Calculated results with some random noise added

{"formula": "4H-SiC", "case": "complex of Mg substituting for Si and a vacant C site", "xc": "approximate HSE06", "remark": "at or just beyond a band edge in HSE06", "+2/+1 level relative to the VBM [eV]": -0.27}